Estimates, from a fitted model

# ML-estimated Debye temperature [K]; ML-estimated highest Γ-point phonon frequency [cm^-1]
In0.92Zn0.08As, 245 228
CaZnSi, 400 322
PdSO, 253 735
Cr4NiAsP2, 436 412
Sc2TeRh5C2, 318 662
As2FeTe, 280 297
NbSiSb, 457 370
Ag3Bi4Pt3, 158 166